A fitted model's guesses for known or invented materials.

* Cs2Ti5O11 [C2/m, monoclinic]: ML-r2SCAN+U (remark: without LO-TO splitting) highest-frequency Γ mode without LO–TO splitting 906 1/cm
* diamond (100) contacted by Nb3Te: ML-r2SCAN with HSE06 band edges (remark: this method failed a lab check) Schottky barrier to the conduction band 3.87 eV
* FrCsZn2F6 [Pm-3m, cubic]: ML-r²SCAN effective hole mass 1.49 m0
* ZrTe2/ZrS3 monolayer junction: ML-r2SCAN+rVV10 unrelaxed work of adhesion 0.27 J/m2
* Ag3SbSe2S2 [C2, monoclinic], Li_{i} defect: an ML model of the study of a defect (r2SCAN+rVV10, against HSE06's band edges) (remark: further charges may be stable) mid-gap defect formation energy in the most favourable chemical-potential limit 0.60 eV
* BiZr8Te15 [Cm, monoclinic]: ML-r²SCAN estimated VBM–CBM gap 0.00 eV
* Sr3Al2Sn2 [Immm, orthorhombic], V_{Al}[0] defect, Al-rich regime: ML-r²SCAN defect formation energy 1.43 eV
* CuGaHfSe3 [Cmcm, orthorhombic]: ML-HSEsol ε_s 56.6
* I4/mmm Ca2ZnN2 (001) on Fm-3m KF (100): ML-r2SCAN+rVV10 (remark: this method failed a lab check) interfacial work of separation 0.47 J/m2
* Au3Cu on 6H-SiC(000-1): ML-r2SCAN with HSE06 band edges (remark: this method failed a lab check) Schottky barrier to the conduction band 1.05 eV
* InAlAs2 (001) contacted by CuGa2: ML-r²SCAN interface energy 0.61 J/m2
* ZnBeGe2N4 [Pc, monoclinic], W_{Ge} defect: an ML model of the study of a defect (r2SCAN, against HSE06's band edges) (remark: further charges may be stable) mid-gap defect formation energy in the most favourable chemical-potential limit 2.34 eV
* amorphous Si55Al37Y8 oxide: an ML model of a learned potential volumetric mass density 2.62 g cm⁻³
* melt-quenched amorphous (SiO2)0.531(Y2O3)0.235(MgO)0.235: an ML model of a learned potential volumetric mass density 3.70 g cm⁻³
* CuPd (110) deposited on Al-ended Ti2AlN (0001): ML-r2SCAN+rVV10 (remark: this method failed a lab check) interfacial work of separation 3.97 J/m2
* P63/mmc Sm (0001) on Fm-3m NdN (100): ML-r2SCAN+rVV10 (remark: this method failed a lab check) interfacial work of separation 1.81 J/m2
* Ca2N/WSe2 monolayer junction: ML-r2SCAN+rVV10 with HSE06 band edges (remark: this method failed a lab check) Schottky barrier to the conduction band 0.58 eV
* La7O5F11 [C2], (100) surface, from the bulk band edges: ML-HSE06 ionization energy 6.52 eV
* Ba7Zr(BO3)6 [R-3, rhombohedral], Pr_{Ba} defect: ML-r2SCAN with HSE06 band edges (remark: further charges may be stable; 4f levels left out) trap level E_t − E_v (+/0) 4.61 eV
* (010) AcNi2Sn2 surface [Fddd, orthorhombic]: ML-r²SCAN WF 3.80 eV
* CaZn15InV15O48 [P1, triclinic]: ML-r2SCAN+U shear modulus μ 49.0 GPa
* Zn2Al2S5 [P21, monoclinic]: ML-r²SCAN (remark: without LO-TO splitting) highest-frequency Γ mode without LO–TO splitting 481 1/cm
* MgRh4 [C2/m, monoclinic]: ML-r2SCAN+rVV10 shear modulus μ 110 GPa
* Sc4MgSnC2 [P3m1, trigonal]: ML-r²SCAN estimated VBM–CBM gap 0.00 eV
* melt-quenched amorphous (HfO2)0.802(Sc2O3)0.071(ZrO2)0.099(Y2O3)0.027: ML-r²SCAN (remark: a learned potential made the glass) ε(0) 19.9
* Pb2WO5 [Cc]: ML-r²SCAN lattice contribution to the thermal conductivity at room temperature (directional average, single isotope per element, r2SCAN + BTE) 0.86 W/mK
* (130) ScNb4Ni6P8 surface [Pmmm, orthorhombic]: ML-r²SCAN ΔE_O* (r2SCAN) -1.45 eV
* amorphous Ga45Se33Zr22: ML-r²SCAN (remark: a learned potential made the glass) ε(0) 19.0
* ScTiCo4Al2 [P4/mmm, tetragonal]: ML-r²SCAN estimated VBM–CBM gap 0.00 eV
* P6/mmm CoSn (10-10) on Fm-3m Pt (111): ML-r2SCAN+rVV10 (remark: this method failed a lab check) interfacial work of separation 3.66 J/m2
* BeTlRhSe4 [Imma, orthorhombic]: ML-r²SCAN estimated VBM–CBM gap 0.39 eV
* P63/mmc Sr(0001) on I4/mmm Sr4P2O(001): ML-r2SCAN+rVV10 (remark: this method failed a lab check) interfacial work of separation 0.63 J/m2